Neural-network predictions for known or invented materials.

compound & theory & remark & unrelaxed W$_{sep}$ [J m⁻²] \\
\hline
crystalline PtWC$_2$/amorphous ZrO$_2$ interface & ML-r2SCAN & a learned potential made the glass & 1.69 \\
crystalline Cr$_3$V/amorphous ZrO$_2$ interface, with 4.5 O/nm² at the interface & ML-r2SCAN & a learned potential made the glass & 3.37 \\
largely disordered SrTa/amorphous HfO$_2$ interface & ML-r2SCAN & a learned potential made the glass & 3.20 \\
crystalline Ni3Ir on amorphous HfO2 & ML-r2SCAN & a learned potential made the glass & 1.59 \\
crystalline FeRu on amorphous Al2O3 & ML-r2SCAN & a learned potential made the glass & 1.68 \\
crystalline VN on amorphous HfSiO4 & ML-r2SCAN & a learned potential made the glass & 1.06 \\
Nb$_3$Tl/amorphous ZrO$_2$ interface, with 2 O/nm² at the interface & ML-r2SCAN & a learned potential made the glass & 2.65 \\
IrW/amorphous Al$_2$O$_3$ interface, with 4.5 O/nm² at the interface & ML-r2SCAN & a learned potential made the glass & 2.22 \\
crystalline Be$_3$Nb/amorphous ZrO$_2$ interface, with 4.5 O/nm² at the interface & ML-r2SCAN & a learned potential made the glass & 3.36 \\
Co$_3$Hf/amorphous HfO$_2$ interface, with 4.5 O/nm² at the interface & ML-r2SCAN & a learned potential made the glass & 3.66 \\
crystalline V$_3$Ca/amorphous ZrO$_2$ interface, with 4.5 O/nm² at the interface & ML-r2SCAN & a learned potential made the glass & 3.55 \\
Al3Ni on amorphous ZrO2 with 4.5 O/nm² between them & ML-r2SCAN & a learned potential made the glass & 3.20 \\
IrRh$_3$/amorphous ZrO$_2$ interface & ML-r2SCAN & a learned potential made the glass & 1.73 \\
BaAl/amorphous ZrO$_2$ interface & ML-r2SCAN & a learned potential made the glass & 2.38 \\
largely disordered Sr$_3$Ir/amorphous ZrO$_2$ interface & ML-r2SCAN & a learned potential made the glass & 3.27 \\
Pt$_3$Lu/amorphous Al$_2$O$_3$ interface & ML-r2SCAN & a learned potential made the glass & 1.81 \\